Sb (elemental antimony) in R-3m, no. 166, dilute Ti solute
functional: ML-r2SCAN+rVV10
heat of solution from its element: 0.70 eV